Task: estimate the ML-r²SCAN with hybrid band edges result for a film of a-Hf$_{0.8}$Si$_{0.2}$O$_{2}$ on monolayer WS$_{2}$ (remark: a learned potential made the glass; this method failed a lab check).
Answer: CBO (insulator minus the semiconductor) 1.95 eV

Q: What does ML-r²SCAN with HSE06 band edges give for Rb vacancy in RbZn2(BO3)F2 (R32) (remark: further charges may be stable)?
A: The (0/1-) CTL above the VBM is 1.41 eV.

Q: What does ML-r²SCAN+rVV10 give for bilayer ZrNI (space group 59) (remark: this method failed a lab check)?
A: The ideal work of separation is 0.261 J/m².

Q: What does ML-HSE06 give for Cr1 Rb1 Se4 Zr1 (P2/m)?
A: The predicted electronic band gap is 1.34 eV.